Calculated results with some random noise added

monoclinic hafnium(IV) oxide (space group P21/c), H(i)–N(O) pair
functional: approximate DFT-HSE06
remark: the host may rearrange around N_O–H_i(+6); N_O–H_i(+6) may not be converged; the host may rearrange around N_O–H_i(+5); N_O–H_i(+5) may not be converged
trap level Et − Ev (6+/5+): 0.25 eV